Compound & Symmetry & Theory & Result \\
\hline
tetragonal NiCdSi$_2$P$_4$ & I$\bar{4}$ & ML-DFT-r2SCAN & largest shear d 4.7 pC/N \\
monoclinic Ag$_5$Pt$_4$S$_{11}$ & C2/m & ML-DFT-r2SCAN & isochoric specific heat at 298 K 0.269 J/(g K) \\
triclinic ordered Te$_{0.5}$Se$_{1.5}$C & P$\bar{1}$ & ML-r2SCAN shifted to the HSE06 gap & onset of direct absorption at 10 per μm 2.07 eV \\
tetragonal La$_3$As$_2$O$_7$Cl & P4$_2$/mnm & ML-r2SCAN with spin–orbit coupling & valence spin splitting coefficient α 0.0000 eV Å \\